Task: estimate the ML-r2SCAN result for La₁₄.₉Sc₁₃.₇Si₉.₅O₆₁.₉ glass (remark: a learned potential made the glass).
Answer: formation energy -3.5 eV/atom

Q: What does ML-r2SCAN with HSE06 band edges give for scandium incorporated on the magnesium sublattice (Sc_Mg) in MgK₂H₄ in I4/mmm (remark: further charges may be stable)?
A: The transition level above valence band (+1/0) is 3.0 eV.